Machine-learning estimates, not calculations

ML-predicted r2SCAN+rVV10 predicts that BaPdS2 (110) (Cmcm)/SrN6 (001) (Fddd) has a work of separation of 0.33 J/m². ML-predicted r2SCAN+rVV10 predicts that MgPd (110) (Pm-3m)/Ni (100) (Fm-3m) has a work of separation of 3.32 J/m². ML-predicted r2SCAN+rVV10 gives Al (001) on a KCl (001) substrate (remark: this method failed a lab check: a work of adhesion's change between two substrates) a work of separation of 0.27 J/m². ML-predicted r2SCAN+rVV10 gives GdSb (100) (Fm-3m)/HgCdTe2 (112) (P-4m2) [zincblende (110)] (remark: this method failed a lab check: work of separation) a work of separation of 0.67 J/m².